# Neural-network predictions

With ML-r²SCAN, we obtain for amorphous GePTe (atomic ratio Ge:P:Te = 20:57:23) (remark: a learned potential made the glass) a static dielectric constant of 18.3.

With ML-RPBE, we obtain for the (01$\bar{1}$8) surface plane of rhombohedral CdAlSbSe (No. 160) an adsorption energy of N by RPBE of 0.77 eV.

Calculations on the interface between ZrNi$_{2}$Ga and H-terminated diamond (100) with ML-r2SCAN with HSE06 band edges (remark: this method failed a lab check) yield an electron barrier of 4.67 eV.

Calculations on Fd-3m MgAl2O4(111) on P21/m ZrS3(001) with ML-r2SCAN+rVV10 with HSE06 band edges yield a valence offset (film less substrate) of 0.44 eV.

Calculations on zircon-type ThGeO$_{4}$ with ML-HSE yield a static permittivity of 13.1.

Calculations on amorphous ZrB (atomic ratio Zr:B = 59:41, 1.981 g/cc) with ML-r2SCAN+rVV10 (remark: a learned potential made the glass) yield a formation energy of -0.27 eV/atom.

With ML-r2SCAN+rVV10 with HSE06 band edges, we obtain for a BaTi$_{2}$O$_{5}$ (10$\bar{1}$) (C2)/La$_{2}$SiO$_{5}$ (10$\bar{1}$) (P2$_{1}$/c) stack a valence offset (film less substrate) of 0.31 eV.

With ML-r2SCAN+rVV10, we obtain for a film of Nb$_{5}$Ge$_{3}$ (211) (I4/mcm) on PtGe (001) (Pnma), lattice match 2 (remark: this method failed a lab check) a work of separation of 3.07 J/m².

With ML-r2SCAN+rVV10, we obtain for amorphous SbTeSe (atomic ratio Sb:Te:Se = 59:27:14) (remark: a learned potential made the glass) a Young's modulus of 24.7 GPa.

With ML-r2SCAN+U, we obtain for tetragonal CaSrMnO$_{4}$ (No. 107) a mean electron mass of 0.44 electron masses.

Calculations on the (101) surface plane of tetragonal Sr$_{2}$BeSb$_{2}$ (No. 132) (from the bulk band edges) with ML-r²SCAN yield an ionization potential of 3.11 eV.

With ML-r²SCAN, we obtain for amorphous Hf71P15N14 oxide (remark: a learned potential made the glass) a static dielectric constant of 14.4.